amorphous aluminum boron magnesium oxide (B/(Al+B+Mg) = 0.42, Mg/(Al+B+Mg) = 0.15) / ML-r2SCAN+rVV10 (remark: a learned potential made the glass) / tensile modulus: 93 GPa
a-Te-Mg-Se (32 at.% Mg and 12 at.% Se, balance Te) / ML-r2SCAN+rVV10 (remark: a learned potential made the glass) / tensile modulus: 29 GPa
a-HfTiON (24.6 at.% Hf, 11 at.% Ti, 50.9 at.% O and 13.5 at.% N) / ML-r2SCAN+rVV10 (remark: a learned potential made the glass) / tensile modulus: 154 GPa
amorphous Si42Zr39N19 at 2.302 g/cm³ / ML-r2SCAN+rVV10 (remark: a learned potential made the glass) / tensile modulus: 142 GPa
amorphous indium aluminum hafnium oxide (Al/(In+Al+Hf) = 0.31, Hf/(In+Al+Hf) = 0.16) / ML-r2SCAN+rVV10 (remark: a learned potential made the glass) / tensile modulus: 123 GPa
amorphous tin germanium indium aluminum oxide (Ge/(Sn+Ge+In+Al) = 0.3, In/(Sn+Ge+In+Al) = 0.21, Al/(Sn+Ge+In+Al) = 0.17) / ML-r2SCAN+rVV10 (remark: a learned potential made the glass) / tensile modulus: 109 GPa
amorphous Ge12Sb5Se73Te10 / ML-r2SCAN+rVV10 (remark: a learned potential made the glass) / tensile modulus: 14 GPa
amorphous Ca49Hf35Al16 oxide / ML-r2SCAN+rVV10 (remark: a learned potential made the glass) / tensile modulus: 100 GPa
Co-Si-Nb-B amorphous alloy (20 at.% Si, 14 at.% Nb and 8 at.% B, balance Co) / ML-r2SCAN (remark: a learned potential made the glass; the modulus is about 15% above a fully relaxed glass's) / tensile modulus: 184 GPa
a-HfAlON (21.4 at.% Hf, 20.6 at.% Al, 26.7 at.% O and 31.3 at.% N) / ML-r2SCAN+rVV10 (remark: a learned potential made the glass) / tensile modulus: 172 GPa
a-SiZrBON (34.6 at.% Si, 1.9 at.% Zr, 1.5 at.% B, 35.3 at.% O and 26.6 at.% N) / ML-r2SCAN+rVV10 (remark: a learned potential made the glass) / tensile modulus: 139 GPa
amorphous Sn65Bi35 oxide / ML-r2SCAN+rVV10 (remark: a learned potential made the glass) / tensile modulus: 88 GPa
amorphous niobium lanthanum titanium silicon oxide (La/(Nb+La+Ti+Si) = 0.33, Ti/(Nb+La+Ti+Si) = 0.18, Si/(Nb+La+Ti+Si) = 0.04) / ML-r2SCAN+rVV10 (remark: a learned potential made the glass) / tensile modulus: 82 GPa
a-Ge-Te-As-P (14 at.% Te, 10 at.% As and 5 at.% P, balance Ge) / ML-r2SCAN+rVV10 (remark: a learned potential made the glass) / tensile modulus: 56 GPa
amorphous Ge44S30Te26 / ML-r2SCAN+rVV10 (remark: a learned potential made the glass) / tensile modulus: 27 GPa
amorphous tantalum aluminum titanium oxide (Ta0.76Al0.21Ti0.03O2.275) / ML-r2SCAN+rVV10 (remark: a learned potential made the glass) / tensile modulus: 94 GPa
a-Se-S-As (32 at.% S and 8 at.% As, balance Se) / ML-r2SCAN+rVV10 (remark: a learned potential made the glass) / tensile modulus: 11 GPa
amorphous titanium zirconium gallium oxide (Zr/(Ti+Zr+Ga) = 0.24, Ga/(Ti+Zr+Ga) = 0.13) / ML-r2SCAN+rVV10 (remark: a learned potential made the glass) / tensile modulus: 127 GPa
a-HfLaON (24.4 at.% Hf, 15.6 at.% La, 35.4 at.% O and 24.6 at.% N) / ML-r2SCAN+rVV10 (remark: a learned potential made the glass) / tensile modulus: 112 GPa
amorphous silicon zirconium barium oxide (Zr/(Si+Zr+Ba) = 0.19, Ba/(Si+Zr+Ba) = 0.15) / ML-r2SCAN+rVV10 (remark: a learned potential made the glass) / tensile modulus: 65 GPa
amorphous Zr18Cu52La22N8 / ML-r2SCAN (remark: a learned potential made the glass; the modulus is about 15% above a fully relaxed glass's) / tensile modulus: 57 GPa
amorphous magnesium tin zinc hafnium oxide (Sn/(Mg+Sn+Zn+Hf) = 0.18, Zn/(Mg+Sn+Zn+Hf) = 0.07, Hf/(Mg+Sn+Zn+Hf) = 0.04) / ML-r2SCAN+rVV10 (remark: a learned potential made the glass) / tensile modulus: 131 GPa
amorphous Sn42Ba44Zr14 / ML-r2SCAN (remark: a learned potential made the glass; the modulus is about 15% above a fully relaxed glass's) / tensile modulus: 30 GPa
amorphous La89Hf11 oxide / ML-r2SCAN+rVV10 (remark: a learned potential made the glass) / tensile modulus: 82 GPa
amorphous Fe53Ni32P11C4 / ML-r2SCAN (remark: a learned potential made the glass; the modulus is about 15% above a fully relaxed glass's) / tensile modulus: 136 GPa
amorphous Hf54Nb33Si13 oxide / ML-r2SCAN+rVV10 (remark: a learned potential made the glass) / tensile modulus: 106 GPa
a-Hf-Ti-Zr-O (cation ratio Hf:Ti:Zr = 41:33:26) / ML-r2SCAN+rVV10 (remark: a learned potential made the glass) / tensile modulus: 137 GPa
a-Na-C-H (20 at.% C and 7 at.% H, balance Na, mass density 2.479 g cm⁻³) / ML-r2SCAN+rVV10 (remark: a learned potential made the glass) / tensile modulus: 41 GPa
amorphous tantalum silicon barium aluminum oxide (Si/(Ta+Si+Ba+Al) = 0.28, Ba/(Ta+Si+Ba+Al) = 0.26, Al/(Ta+Si+Ba+Al) = 0.05) / ML-r2SCAN+rVV10 (remark: a learned potential made the glass) / tensile modulus: 64 GPa
a-Te-Nb-Se (11 at.% Nb and 4 at.% Se, balance Te) / ML-r2SCAN+rVV10 (remark: a learned potential made the glass) / tensile modulus: 21 GPa
a-As-La (33 at.% La, balance As) / ML-r2SCAN+rVV10 (remark: a learned potential made the glass) / tensile modulus: 50 GPa
amorphous hafnium lanthanum titanium oxide (La/(Hf+La+Ti) = 0.33, Ti/(Hf+La+Ti) = 0.15) / ML-r2SCAN+rVV10 (remark: a learned potential made the glass) / tensile modulus: 114 GPa